Output of a DFT surrogate for materials that may not exist

Calculations on AgAu$_6$In$_2$ (space group C2/m, No. 12) with ML-r²SCAN yield a predicted bandgap energy of 0.0 eV. With ML-r²SCAN with HSE06 band edges, we obtain for oxygen at the selenium position in MgSe$_3$Zn$_2$ (space group Cc, No. 9) (remark: further charges may be stable) an ε(0/−1) − E$_v$ of 2.8 eV. With ML-r²SCAN+rVV10 on a learned potential's paths, we obtain for nitrogen vacancy (V$_\text{N}$) diffusion in N (elemental nitrogen) (space group R-3m, No. 166) (path: the easiest) a diffusion barrier of 0.5 eV. With ML-r²SCAN, we obtain for BeKP (space group P4/nmm, No. 129) a static ε$_r$ of 10. With ML-r²SCAN, we obtain for GeP (germanium monophosphide) (space group P6$_3$/mmc, No. 194) (temperature: 300) a direction-averaged phonon thermal conductivity of the isotopically pure crystal at room temperature from the Boltzmann transport equation with r2SCAN of 60 W/(m K). Calculations on an orthorhombic perovskite NdScO$_3$(100)/rhombohedral KLuS$_2$(0001) junction with ML-r²SCAN+rVV10 with HSE06 band edges (remark: 4f levels left out) yield a VBO (NdScO$_3$ − KLuS$_2$) of -3.8 eV. Calculations on 51La$_2$O$_3$–49Sc$_2$O$_3$ glass (mol%) with ML-r²SCAN with HSE06's shift (remark: a learned potential made the glass; this method failed a lab check) yield a predicted E$_{Tauc}$ of 5.2 eV. Calculations on Bi$_2$Cl$_7$Li (space group P-1, No. 2) with ML-r²SCAN+rVV10 yield an average electron effective mass of 1.2 mₑ. With ML-r²SCAN, we obtain for the interface between crystalline Zr$_3$Ta and amorphous ZrO$_2$ (remark: a learned potential made the glass) an unrelaxed W$_{sep}$ of 4.3 J/m². With an ML model of a learned potential, we obtain for Ge$_{19}$Se$_{72}$Ta$_9$ glass a mass density (ρ) of 4.3 g/cm³. Calculations on N$_2$Nb$_2$STi(10-12) surface (space group P-3m1, No. 164) with ML-r²SCAN yield an electron work function of 3.4 eV. With ML-r²SCAN, we obtain for Dy$_2$Hg$_6$Sr$_6$Ta$_9$ (space group R3m, No. 160) a G of 23 GPa. With ML-r²SCAN+rVV10, we obtain for Mo-terminated CuAl2-structured Mo$_2$B(001) covered by Cu(111) (remark: this method failed a lab check) an interfacial cleavage energy of 4.1 J/m². With ML-HSE06 + spin-orbit coupling, we obtain for Si0.46875Ge0.53125/Si on Ge(001) (remark: this method failed a lab check) a VBO (Si$_{0.46875}$Ge$_{0.53125}$ − Si) of 0.2 eV. With ML-r²SCAN, we obtain for a ZrB$_2$/CdSe(0001) stack an interface energy E$_{int}$ of 0.7 J/m². With ML-r²SCAN+rVV10, we obtain for B$_{0.67}$Al$_{0.17}$Sn$_{0.16}$O$_{1.209}$N$_{0.248}$ glass (remark: a learned potential made the glass) a Young's modulus of 69 GPa.